We used a machine-learned model to estimate what the named method would give for every value below; these are not calculations or measurements. Some random noise has been added.

Going by ML-predicted r²SCAN, the interface segregation energy (referenced to the dopant inside the semiconductor, negative if the best interface site attracts it) for an interface between TiNiGa and germanium(110) containing an interstitial vanadium atom (remark: an idealized interface) should be -3.3 eV.
The table lists the ML-predicted r²SCAN best-site segregation energy for the cobalt interstitial at an interface site in the zinc (hcp)/silicon(111) stack (remark: an idealized interface) as about -1.60 eV.
In ML-predicted r²SCAN, the segregation energy (negative when the best interface site is more stable than a site inside the semiconductor) associated with bismuth on a host lattice site at the interface that germanium(001) forms with La3Sn7 (remark: an idealized interface) is -1.8 eV.
The ML-predicted r²SCAN data give the segregation energy (energy change on moving the dopant from inside the semiconductor to its most stable interface site) for a substitutional antimony atom at the junction of hafnium monosilicide and germanium(110) (remark: an idealized interface) as about -1.2 eV.
If you need the solute segregation energy (energy with the dopant at its preferred interface site less that with it in the semiconductor) for interstitial manganese at the interface of Mo3Ga on silicon(001) (remark: an idealized interface), ML-predicted r²SCAN gives -2.6 eV.
Estimated segregation energy per dopant atom for yttrium on germanium(001) with a substitutional arsenic atom at the interface (remark: an idealized interface) (ML-predicted r²SCAN): -1.6 eV.
The ML-predicted r²SCAN result for the bulk-to-interface transfer energy (dopant energy at the best interface site minus that in the semiconductor) of the nickel/SiGe(110) heterointerface hosting the Ta_i defect (remark: an idealized interface) is -2.5 eV.
Evaluating the energy of segregation (dopant at the optimal interface site minus dopant in the semiconductor) for one bismuth atom in place of a host Si atom sitting between the B0.9Hf0.1O1.55 film and the silicon(001) surface (remark: an idealized interface; a learned potential made the glass) with ML-predicted r²SCAN gives -0.5 eV.
For a system consisting of a substitutional sulfur atom at the Ti3Sb (relaxed from COD 1531827)/SiGe(001) interface (remark: an idealized interface), the ML-predicted r²SCAN segregation energy per dopant atom is -3.60 eV.
For selenium occupying one Ge site at the interface between MoNi4 and germanium(001) (remark: an idealized interface), we find the ML-predicted r²SCAN dopant segregation energy to be -1.99 eV.
With exchange and correlation described by ML-predicted r²SCAN, the dopant segregation energy (best interface site relative to the semiconductor interior, negative if the interface is preferred) for a substitutional arsenic atom at the plane of contact between La0.6Al0.4O1.5 and germanium(001) (remark: an idealized interface; a learned potential made the glass) is -0.22 eV.
